# Output of a DFT surrogate for materials that may not exist (not simulated directly)

ML-HSE06 run on LiCe₂HO₃ [No. 71] finished: high-frequency dielectric constant ε_∞ = 5.41
ML-HSE06 run on CsKRb₄Fe₂F₁₂ [No. 82] finished: high-frequency dielectric constant ε_∞ = 2.09
ML-r2SCAN run on Ag₂PbGeS₄ [No. 121] finished: high-frequency dielectric constant ε_∞ (r2SCAN) = 8.2
ML-r2SCAN and r2SCAN+rVV10 run on Sr2SiSe2Te2 [P21/m] finished: high-frequency dielectric constant ε_∞ = 6.01